Estimates from a network trained on simulations for materials that may not exist:

- monoclinic Ba2Ti3O8 in C2/m, monoclinic, (110)-oriented surface, from the bulk band edges: ML-HSE06 hybrid DFT E_vac − E_VBM 5.81 eV
- triclinic Cs4TlZr7Ti4Nb7O42 in P1, triclinic: ML-HSE06 hybrid DFT estimated E_gap 4.36 eV